## melt-quenched amorphous Al₀.₃₆Nb₀.₃₂Si₀.₂₇Ti₀.₀₅O₁.₉₈
ML-DFT-r2SCAN results
remark: a learned potential made the glass
static dielectric constant: 10